Students should remember that B4Si has an ML-estimated shear modulus of 130 GPa.
Students should remember that Cs3Zr7Ga3Se20 has an ML-estimated energy gap of 1.20 electron-volts.
Students should remember that In0.35Ga0.65N (space group F-43m, No. 216) has an ML-estimated maximum zone-centre phonon frequency of 674 cm-1.
Students should remember that CuP2F12 has an ML-estimated formation enthalpy of -2.72 eV/atom.
Students should remember that Li2SO2 has an ML-estimated energy gap of 4.80 electron-volts.
Students should remember that Rh6Ca5SrAs6 has an ML-estimated θ_D of 258 kelvin.
Students should remember that GdIr2B2Ge has an ML-estimated elastic constant c12 of 138 GPa.
Students should remember that CrDy3O6 has an ML-estimated energy gap of 2.99 electron-volts.
Students should remember that LuMg3 has an ML-estimated θ_D of 300 kelvin.
Students should remember that Mg0.035Zr0.035Al0.279La0.651N has an ML-estimated elastic constant C33 of 240 GPa.
Students should remember that Zn2La5 has an ML-estimated formation enthalpy of -0.19 eV/atom.
Students should remember that Sn4Si has an ML-estimated microhardness of 2.24 gigapascals.